Surrogate-model predictions

film of cubic NaF(100) on orthorhombic As₂SO₆(001)
functional: ML-r2SCAN+rVV10
interface separation energy: 0.25 J/m^2